Values estimated by a neural network for possibly hypothetical materials (not simulated directly):

Calculations on LiBe4SbO7 (P63mc) with ML-r²SCAN yield a predicted minimum vertical band gap in the presence of SOC of 4.84 eV.